ML-DFT (r2SCAN) predicts that a single Ga ↔ Pd site swap in hexagonal Nd3PdGaS7 (space group P63) (charge: 0) has a site-exchange energy for two neighboring atoms of 1.4 eV.
ML-HSE06, on the structure from r2SCAN+U predicts that monoclinic MgFe2Sb2O8(OH)2 (space group P21/c) has an optical dielectric constant ε∞ calculated with HSE06 of 3.8.
ML-r2SCAN+rVV10 predicts that Ga(010) on top of YPO4(100) (remark: this method failed a lab check) has a W_sep of 0.6 J/m².
ML-r2SCAN+rVV10 and PBEsol+U gives monoclinic RaEuBr4 (space group C2/c) a static dielectric constant ε0 of 9.
ML-DFT (r2SCAN) gives the (100) surface of monoclinic SrCaTi3C4 (space group C2/m) a vacuum work function of 2.5 eV.
ML-DFT (r2SCAN) predicts that the (10-14) surface of rhombohedral Ti4NH3 (space group R-3m) has a surface energy σ of 1.8 J/m².
ML-hybrid DFT (HSE06) predicts that orthorhombic FrEuMnS3 (space group Cmcm) has an estimated band gap of 0.2 eV.
ML-DFT (r2SCAN) predicts that the (11-21) surface of hexagonal Zr6PdAl2 (space group P-62m) has a vacuum work function of 3.8 eV.
ML-r2SCAN+rVV10 gives monolayer GaTe on Co(10-10) an unrelaxed work of separation W_sep of 1.0 J/m².
ML-hybrid DFT (HSE06) gives triclinic Na8ScBi7Te14Se2 (space group P-1) an estimated band gap of 1.6 eV.
ML-r2SCAN+rVV10 with HSE06 band edges gives fcc Al(100)/rhombohedral RbHoS2(10-14), fit 2 (remark: this method failed a lab check; 4f levels left out) a Schottky barrier Φn of 0.9 eV.
ML-r2SCAN with HSE06 band edges gives the Tm_Ba defect in tetragonal Ba2CeO4 (space group I4/mmm) (at the defect's most favorable μ limit) (remark: further charges may be stable) a formation energy with the Fermi level at midgap of 0.6 eV.